Q: What does ML-r²SCAN+rVV10 with HSE06 band edges give for the Sn(101) (I41/amd)/BeTe(110) (F-43m) contact (remark: this method failed a lab check)?
A: The n-type Schottky barrier height is 1.58 eV.

Task: estimate the ML-r²SCAN+rVV10 with HSE06 band edges result for the Mo2GaC(0001) (P63/mmc)/Ga2O3(01-12) (R-3c) contact (remark: this method failed a lab check).
Answer: n-type Schottky barrier height 0.89 eV

Task: estimate the ML-r²SCAN+rVV10 with HSE06 band edges result for the Cu(111) (Fm-3m)/MgSb2O6(001) (P42/mnm) contact, coincidence cell 3 (remark: this method failed a lab check).
Answer: n-type Schottky barrier height 0.82 eV

Task: estimate the ML-r²SCAN+rVV10 with HSE06 band edges result for the MnSb(10-10) (P63/mmc)/As2Te3(100) (C2/m) contact (remark: this method failed a lab check).
Answer: n-type Schottky barrier height 0.22 eV

Task: estimate the ML-r²SCAN+rVV10 with HSE06 band edges result for the Au(100) (Fm-3m)/Mg2Ge(111) (Fm-3m) contact (remark: this method failed a lab check).
Answer: n-type Schottky barrier height 0.15 eV

Task: estimate the ML-r²SCAN+rVV10 with HSE06 band edges result for the NdSe(100) (Fm-3m)/GaPO4(0001) (P3121) contact (remark: this method failed a lab check; 4f levels left out).
Answer: n-type Schottky barrier height 1.64 eV

Task: estimate the ML-r²SCAN+rVV10 with HSE06 band edges result for the NbIr(101) (P4/mmm)/LaAlO3(110) (Pm-3m) contact (remark: this method failed a lab check).
Answer: n-type Schottky barrier height 0.83 eV

Q: What does ML-r²SCAN+rVV10 with HSE06 band edges give for the Pd5B2(100) (C2/c)/CuInTe2(001) (I-42d) contact, coincidence cell 2 (remark: this method failed a lab check)?
A: The n-type Schottky barrier height is 0.62 eV.

Task: estimate the ML-r²SCAN+rVV10 with HSE06 band edges result for the RuB2(100) (Pmmn)/LiNbO2(0001) (P63/mmc) contact (remark: this method failed a lab check).
Answer: n-type Schottky barrier height 2.19 eV

Q: What does ML-r²SCAN+rVV10 with HSE06 band edges give for F-43m NiMnSb(100) on Pm-3m BaZrO3(100) (remark: this method failed a lab check)?
A: The n-type Schottky barrier height is 1.42 eV.

Q: What does ML-r²SCAN+rVV10 with HSE06 band edges give for the PdAs2(111) (Pa-3)/CdS(0001)A (P63mc) contact (remark: this method failed a lab check)?
A: The n-type Schottky barrier height is 0.53 eV.

Task: estimate the ML-r²SCAN+rVV10 with HSE06 band edges result for the Pt2B(0001) (P63/mmc)/Li3Sb(100) (Fm-3m) contact (remark: this method failed a lab check).
Answer: n-type Schottky barrier height 0.76 eV

Q: What does ML-r²SCAN+rVV10 with HSE06 band edges give for the PrH2(110) (Fm-3m)/MoTe2(0001) (P63/mmc) contact (remark: this method failed a lab check; 4f levels left out)?
A: The n-type Schottky barrier height is 0.25 eV.

Task: estimate the ML-r²SCAN+rVV10 with HSE06 band edges result for the YbSi2(11-20) (P6/mmm)/Sr3SiO(100) (Pnma) contact (remark: this method failed a lab check).
Answer: n-type Schottky barrier height 0.80 eV

Q: What does ML-r²SCAN+rVV10 with HSE06 band edges give for P63/mmc Ru(10-10) on R-3c PrAlO3(10-14) (remark: this method failed a lab check; 4f levels left out)?
A: The n-type Schottky barrier height is 1.87 eV.

Q: What does ML-r²SCAN+rVV10 with HSE06 band edges give for Pbcn W2C(010) on I-42m Cu2CdGeTe4(110) (remark: this method failed a lab check)?
A: The n-type Schottky barrier height is 0.21 eV.

Q: What does ML-r²SCAN+rVV10 with HSE06 band edges give for Fm-3m Ni(111) on P63mc AlN(10-10) (remark: this method failed a lab check)?
A: The n-type Schottky barrier height is 3.11 eV.

Q: What does ML-r²SCAN+rVV10 with HSE06 band edges give for the CoGa(111) (Pm-3m)/AlSb(110) (F-43m) contact (remark: this method failed a lab check)?
A: The n-type Schottky barrier height is 0.92 eV.

Task: estimate the ML-r²SCAN+rVV10 with HSE06 band edges result for P-31m Ta2N(10-10) on Fm-3m CaSe(100) (remark: this method failed a lab check).
Answer: n-type Schottky barrier height 0.61 eV

Q: What does ML-r²SCAN+rVV10 with HSE06 band edges give for the Ag(111) (Fm-3m)/RuP2(101) (Pnnm) contact (remark: this method failed a lab check)?
A: The n-type Schottky barrier height is 0.57 eV.

Q: What does ML-r²SCAN+rVV10 with HSE06 band edges give for the Sr(0001) (P63/mmc)/OsP2(101) (Pnnm) contact, coincidence cell 2 (remark: this method failed a lab check)?
A: The n-type Schottky barrier height is 0.84 eV.

Q: What does ML-r²SCAN+rVV10 with HSE06 band edges give for Fm-3m Cu(100) on C2/m Ca3V2O8(100) (remark: this method failed a lab check)?
A: The n-type Schottky barrier height is 0.73 eV.

Q: What does ML-r²SCAN+rVV10 with HSE06 band edges give for the Ho(0001) (P63/mmc)/HfZrO4(001) (P21) [ferroelectric hafnia (100)] contact, coincidence cell 4 (remark: this method failed a lab check; 4f levels left out)?
A: The n-type Schottky barrier height is 1.01 eV.

Q: What does ML-r²SCAN+rVV10 with HSE06 band edges give for the MoB2(10-14) (R-3m)/InGaP2(100) (P-4m2) [zincblende (110)] contact (remark: this method failed a lab check)?
A: The n-type Schottky barrier height is 0.72 eV.

Task: estimate the ML-r²SCAN+rVV10 with HSE06 band edges result for the Ti5Si4(100) (P41212)/BiSe2(100) (C2/m) contact (remark: this method failed a lab check).
Answer: n-type Schottky barrier height 0.45 eV

Task: estimate the ML-r²SCAN+rVV10 with HSE06 band edges result for P4/nmm HfSiS(001) on P4mm PbTiO3(100) (remark: this method failed a lab check).
Answer: n-type Schottky barrier height 1.67 eV

Task: estimate the ML-r²SCAN+rVV10 with HSE06 band edges result for R-3m Bi(0001) on P-4m2 Si3Ge(210) [diamond structure (310)] (remark: this method failed a lab check).
Answer: n-type Schottky barrier height 0.48 eV

Q: What does ML-r²SCAN+rVV10 with HSE06 band edges give for the Co(0001) (P63/mmc)/BaO2(001) (I4/mmm) contact (remark: this method failed a lab check)?
A: The n-type Schottky barrier height is 2.87 eV.

Task: estimate the ML-r²SCAN+rVV10 with HSE06 band edges result for the ZrH2(101) (I4/mmm)/RbNdS2(10-14) (R-3m) contact (remark: this method failed a lab check; 4f levels left out).
Answer: n-type Schottky barrier height 0.45 eV

Task: estimate the ML-r²SCAN+rVV10 with HSE06 band edges result for the Pt(100) (Fm-3m)/HfS3(001) (P21/m) contact (remark: this method failed a lab check).
Answer: n-type Schottky barrier height 0.35 eV

Q: What does ML-r²SCAN+rVV10 with HSE06 band edges give for the CrSb(10-10) (P63/mmc)/4H SiC(11-20) contact (remark: this method failed a lab check)?
A: The n-type Schottky barrier height is 1.44 eV.

Q: What does ML-r²SCAN+rVV10 with HSE06 band edges give for the TiAl(001) (P4/mmm)/Pb2O3(100) (P21/c) contact (remark: this method failed a lab check)?
A: The n-type Schottky barrier height is 0.34 eV.